Output of a DFT surrogate for known or invented materials:

Calculations on orthorhombic Na$_{2}$Si$_{3}$Se$_{7}$ (space group #57) with ML-r²SCAN yield an electronic contribution to the dielectric constant of 4.75.

With ML-r²SCAN, we obtain for orthorhombic Al$_{2}$Te$_{3}$ (space group #36) an electronic contribution to the dielectric constant of 7.08.